Rough figures, taken from calculations and perturbed at random

α-aluminum oxide, Ge_Al–Y_Al pair
functional: approximate hybrid DFT (HSE06)
E_bind ((Ge_Al-Y_Al)⁺ formed from Ge_Al⁺ + Y_Al⁰, positive = bound): 0.52 eV

alpha-gallium(III) nitride, As_N–H_i pair
functional: approximate hybrid DFT (HSE06)
E_bind (Fermi level at the valence band maximum, positive = bound): -0.54 eV

wurtzite AlN (P63mc), Ca on Al's site next to Ca on Al's site
functional: approximate hybrid DFT (HSE06)
E_bind ((Ca_Al-Ca_Al)⁺ formed from Ca_Al⁰ + Ca_Al⁺, positive = bound): 0.38 eV

HfZrO4 (Pc), C on O's site next to W on Hf's site, an ordered alloy
functional: approximate hybrid DFT (HSE06)
remark: the host may rearrange around C_O–W_Hf(+8); C_O–W_Hf(+8) may not be converged; the host may rearrange around C_O–W_Hf(+6); C_O–W_Hf(+6) may not be converged
(8+/6+) defect level above the top of the valence band: 1.55 eV

β-Ga2O3 (C2/m), Si on Ga's site next to a vacancy of Ga
functional: approximate hybrid DFT (HSE06)
remark: Si_Ga–v_Ga can rearrange into a lower defect; the host may rearrange around v_Ga(-2); v_Ga can rearrange into a lower defect
E_bind (Fermi level in the middle of the gap, positive = bound): 1.19 eV

MgO (Fm-3m), Li on Mg's site next to a vacancy of O
functional: approximate hybrid DFT (HSE06)
E_bind ((Li_Mg-V_O)⁺ formed from Li_Mg⁻ + V_O²⁺, positive = bound): 1.48 eV

monoclinic HfO2 (P21/c), C on O's site next to Nb on Hf's site
functional: approximate hybrid DFT (HSE06)
E_bind (Fermi level at the conduction band minimum, positive = bound): -0.08 eV

c-silicon, Te_Si–Cl_i pair
functional: approximate hybrid DFT (HSE06)
remark: Te_Si–Cl_i(+3) is lower with its parts further apart; at or just beyond a band edge in HSE06
(3+/+) defect level above the top of the valence band: 0.29 eV